Compound, Space group, Method, Mean acoustic wave velocity [km s⁻¹]
CuS3Si, R-3, ML-r2SCAN+rVV10, 2.42